Read every value below as a machine-learned estimate of what the stated method would give, not as a calculation or measurement. Some random noise has been added.

Using ML-predicted HSE06, we find that the association energy (energy released on pairing, with all species neutral) for a pair of adjacent defects in cuprite Cu2O comprising Te on the O sublattice and S occupying one O site is -0.63 eV.
The ML-predicted HSE06 binding energy (drop in energy from two distant neutral defects to one neutral pair) for one W atom in an interstitial position next to one Co atom in place of a host Si atom in SiGe, ordered as zinc blende (the real alloy is random) is 2.37 eV.
With exchange and correlation described by ML-predicted r2SCAN, the segregation energy (minimum dopant energy over interface sites minus its energy within the semiconductor) for interstitial B at the boundary between Si(001) and a film of RuZn3 (remark: an idealized interface) is -3.5 eV.
Note on CdTe (F-43m) with As occupying one Cd site sitting right next to the N interstitial: neutral-pair binding energy (positive when the pair is more stable than its separate neutral parts) with ML-predicted HSE06 is 1.89 eV.
The predicted pair binding strength (energy by which the neutral pair lies below its separate neutral constituents) for a pair of adjacent defects in germanium comprising substitutional Ca on the Ge site and one Ga atom in place of a host Ge atom, using ML-predicted HSE06, is 0.39 eV.
If you need the relaxed interfacial work of separation for N-ended Ta2N(-12-11) (ε-Fe2N structure) coated with Ni(111), with S at an areal density of 3.9 nm^-2 at the boundary (remark: this method has passed no lab check, and failed one on pairs that react), ML-predicted r2SCAN+rVV10 gives 2.01 J/m2.
The ML-predicted r2SCAN prediction for the dopant segregation energy (positive if the dopant prefers the semiconductor interior to every interface site) of a substitutional Zn atom at the interface of Ga on Ge(001) (remark: an idealized interface) is about -0.5 eV.
The relaxed separation work (lower of the values for leaving the impurity on the film or on the substrate) for the Ag(111)-on-SiO2(101) (α-cristobalite structure) interface carrying 13.5 atoms of Ti per square nanometre (remark: not checked against measurements), according to ML-predicted r2SCAN, is 1.9 J/m².
Entry for Cu(001) bonded to RuB2(110) (ruthenium diboride structure) with Cr at a coverage of 0.57 ML in between (remark: not checked against measurements): ML-predicted r2SCAN relaxed interfacial work of separation = 3.6 J/m².
Question: For the nearest-neighbour pair of Ni on the Ge sublattice and interstitial Au in SiGe (remark: all defects neutral), what is the defect-defect binding energy in ML-predicted HSE06? Answer: 1.9 eV.
What does ML-predicted r2SCAN give for the relaxed interfacial work of separation of the interface between NiAl(110) and anti-CdI2-type Ta2C(01-12) containing B at an areal density of 2.9 nm^-2 (remark: not checked against measurements)? about 2.96 J/m2.
For a single C atom replacing O in the first coordination shell of an interstitial N atom in bixbyite Sc2O3, the pair binding energy (energy of the isolated neutral defects minus that of the neutral pair) at the ML-predicted HSE06 level of theory is about 5.2 eV.
The table lists the ML-predicted r2SCAN dopant segregation energy for the Hf2Pd/Si(001) heterointerface hosting the C_Si substitutional defect (remark: an idealized interface) as about -2.0 eV.
ML-predicted HSE06 | Mn at a site normally held by Ge next to the B interstitial in SiGe, ordered as zinc blende (the real alloy is random) | neutral binding energy (referenced to the two isolated neutral defects, positive if pairing is favoured) | 3.5 eV
Method: ML-predicted r2SCAN; property: segregation energy (final minus initial energy as the dopant leaves the semiconductor interior for the best interface site); structure: interstitial O at the boundary between Si(001) and a film of amorphous TaYO4 (remark: an idealized interface; a learned potential made the glass); value: -1.39 eV.
